Machine-learning estimates, not calculations

Q: What does estimated HSE06 give for B migration by the interstitial mechanism in YF3 in Pnma (orthorhombic, charge +1)?
A: The migration barrier is 0.98 eV.

Q: What does estimated r²SCAN give for nickel-vacancy-assisted migration of nickel-site calcium in NiSi₂ in Fm3̄m (fluorite-type)?
A: The migration barrier is 3.34 eV.

Q: What does estimated HSE06 give for the (Li(Al) + Li(Al)) complex in corundum (Al₂O₃)?
A: The binding energy E_b for neutral defects (> 0 is attractive) is 1.42 eV.

Task: estimate the ML-predicted HSE06 result for the (N(O) + Ga(O)) complex in bromellite (BeO) (remark: shallow levels aren't counted).
Answer: acceptor level (0/-) above E_v 4.78 eV